Throughout this document, values are a machine-learned model's estimates of what the named functional would produce, not calculations or measurements. Some random noise has been added.

Density functional theory with estimated HSE06 puts the complex binding energy (sum of the two neutral formation energies minus that of the neutral pair) for interstitial Zr immediately neighbouring O on the N sublattice in GaN (P63mc) at about -0.04 eV.
If you need the segregation energy (dopant energy at the best interface site minus that inside the semiconductor) for interstitial Sc located at the SiGe(001)/amorphous Al0.9Mg0.1O1.45 boundary (remark: an idealized interface; a learned potential made the glass), estimated r2SCAN gives -3.5 eV.
Our estimated HSE06 estimate of the binding energy (drop in energy from two distant neutral defects to one neutral pair) for a complex of substitutional Nb on the Al site and one Cr atom in an interstitial position at nearest-neighbour separation in AlN is about 1.2 eV.
The estimated HSE06 data give the binding energy (neutral pair relative to its separate neutral parts, positive if bound) for the V_Ce defect paired with substitutional N on the O site at nearest-neighbour distance in CeO2 as about -0.2 eV.
When Mg(0001) in contact with Ti-ended Ti2AlN(0001) (211 MAX structure) across an interface containing N at a dose of 9.1e14 cm^-2 (remark: not checked against measurements) is treated with estimated r2SCAN, the relaxed work of separation is 3.1 J/m².
Our estimated HSE06 estimate of the pair binding energy (neutral charge states, negative if unbound) for the nearest-neighbour configuration of an interstitial Pt atom and one Ni atom in place of a host Ge atom in SiGe, ordered as zinc blende (the real alloy is random) is 1.73 eV.
Method: estimated HSE06; property: overall binding energy; structure: a cluster of one S and one Be substituted next to a vacancy in silicon (remark: all defects neutral); value: about 4.5 eV.
Going by estimated HSE06, the neutral-pair binding energy (positive when the pair is more stable than its separate neutral parts) for the first-neighbour pair formed by interstitial Co and the Nb_Si substitutional defect in SiGe should be 1.5 eV.
In estimated HSE06, the binding energy (drop in energy from two distant neutral defects to one neutral pair) associated with a defect pair in GaAs with Br on the As sublattice next to interstitial Ta is 0.3 eV.
The estimated r2SCAN result for the dopant segregation energy of the Al_Ge substitutional defect in the interfacial region of La/Ge(001) (remark: an idealized interface) is about -0.8 eV.
System: an interface between PtSi and SiGe(110) containing substitutional S (remark: an idealized interface); functional: estimated r2SCAN; bulk-to-interface transfer energy (dopant energy at the best interface site minus that in the semiconductor): -2.1 eV.
In this work, the interstitial trapping energy (energy before capture minus energy after, neutral charge states throughout) for the dopant-decorated vacancy Te3V in silicon with the Pd_i defect attached at the estimated HSE06 level is about 1.5 eV.
Our estimated r2SCAN estimate of the relaxed work of separation for an overlayer of TiN(001) on Mo-ended Mo2B(001) (CuAl2 structure) with C impurities at 6.5e14 cm⁻² at the buried interface (remark: not checked against measurements) is 0.8 J/m².
